Rough figures, taken from calculations and perturbed at random

Calculations on an O–Y defect pair (Oᵢ–Y_Al) in alpha-aluminum(III) oxide [R3̄c] with approximate HSE06 hybrid DFT yield a binding energy (positive if they attract) (Y_Al(+1) + O_i(+1) → Y_Al–O_i(+2)) of 0.76 eV.
With approximate HSE06 hybrid DFT, we obtain for S on O's site next to Y on Hf's site in monoclinic HfO2 [P21/c] (remark: S_O–Y_Hf(+7) may not be converged; S_O(+8) may not be converged; a level of S_O–Y_Hf may be missing) a binding energy (positive if they attract) (S_O(+8) + Y_Hf(-1) → S_O–Y_Hf(+7)) of 1.53 eV.
Calculations on a Ge–F defect pair (Ge_Ga–F_N) in alpha-gallium mononitride with approximate HSE06 hybrid DFT yield a binding energy (positive if they attract) (Fermi level at the conduction band's bottom) of 0.72 eV.